| Compound | Functional | Remark | Formation energy [eV per atom] |
|---|---|---|---|
| amorphous As17Si10Se73 | ML-r²SCAN+D3 | a learned potential made the glass | -0.10 |
| amorphous Mg54Sb46 oxide | ML-r²SCAN | a learned potential made the glass | -2.34 |
| amorphous Al-Si-La-Ti-O (cation ratio Al:Si:La:Ti = 42:35:17:6) | ML-r²SCAN | a learned potential made the glass | -3.17 |
| amorphous Ta-Si-O (cation ratio Ta:Si = 62:38) | ML-r²SCAN | a learned potential made the glass | -2.92 |
| amorphous Ga19Sb35Si14S32 | ML-r²SCAN+D3 | a learned potential made the glass | -0.28 |
| amorphous germanium-silicon-selenium (46 at.% Ge, 15 at.% Si and 39 at.% Se) | ML-r²SCAN+D3 | a learned potential made the glass | -0.08 |
| amorphous Ge-Sc-O (cation ratio Ge:Sc = 68:32) | ML-r²SCAN | a learned potential made the glass | -2.51 |
| amorphous Si23Se36Te41 | ML-r²SCAN+D3 | a learned potential made the glass | -0.14 |
| amorphous Al30.2Si10.6La1.7O34.5N23 | ML-r²SCAN | a learned potential made the glass | -2.30 |
| amorphous Si20.1Al15.7La4.4O38.9N20.9 | ML-r²SCAN | a learned potential made the glass | -2.39 |
| amorphous Ge-Ta-Sc-O (cation ratio Ge:Ta:Sc = 75:20:5) | ML-r²SCAN | a learned potential made the glass | -2.35 |
| amorphous gallium-silicon-tellurium-selenium (3 at.% Ga, 14 at.% Si, 76 at.% Te and 7 at.% Se) | ML-r²SCAN+D3 | a learned potential made the glass | 0.01 |
| amorphous Mg-Si-Al-Ta-O (cation ratio Mg:Si:Al:Ta = 49:29:13:9) | ML-r²SCAN | a learned potential made the glass | -2.96 |
| amorphous germanium-arsenic-selenium (27 at.% Ge, 15 at.% As and 58 at.% Se) | ML-r²SCAN+D3 | a learned potential made the glass | -0.12 |
| amorphous gallium-germanium-antimony-selenium (21 at.% Ga, 13 at.% Ge, 17 at.% Sb and 49 at.% Se) | ML-r²SCAN+D3 | a learned potential made the glass | -0.31 |
| amorphous germanium-silicon-tellurium (8 at.% Ge, 11 at.% Si and 81 at.% Te) | ML-r²SCAN+D3 | a learned potential made the glass | 0.07 |
| amorphous arsenic-antimony-selenium (47 at.% As, 11 at.% Sb and 42 at.% Se) | ML-r²SCAN+D3 | a learned potential made the glass | 0.00 |
| amorphous Si-La-O (cation ratio Si:La = 51:49) | ML-r²SCAN | a learned potential made the glass | -3.36 |
| amorphous Si-Sr-Ti-O (cation ratio Si:Sr:Ti = 43:34:23) | ML-r²SCAN | a learned potential made the glass | -3.16 |
| amorphous germanium-antimony-tellurium-selenium (17 at.% Ge, 16 at.% Sb, 13 at.% Te and 54 at.% Se) | ML-r²SCAN+D3 | a learned potential made the glass | -0.14 |
| amorphous gallium-arsenic-tellurium (14 at.% Ga, 24 at.% As and 62 at.% Te) | ML-r²SCAN+D3 | a learned potential made the glass | -0.02 |
| amorphous Sb88Al12 oxynitride with 18% N | ML-r²SCAN | a learned potential made the glass | -1.57 |
| amorphous Ti64Se36 oxynitride with 19% N | ML-r²SCAN | a learned potential made the glass | -2.05 |
| amorphous germanium-antimony-tellurium-sulfur (17 at.% Ge, 15 at.% Sb, 59 at.% Te and 9 at.% S) | ML-r²SCAN+D3 | a learned potential made the glass | 0.00 |